Estimated by a model fitted to DFT

Compound & Method & Separation work [J/m^2] \\
\hline
La$_{2}$O$_{2}$S(0001)/Ag$_{2}$BaSnS$_{4}$(010) interface & ML-estimated r2SCAN+rVV10 & 0.42 \\
NiSi(011)/Sn(110) interface & ML-estimated r2SCAN+rVV10 & 1.78 \\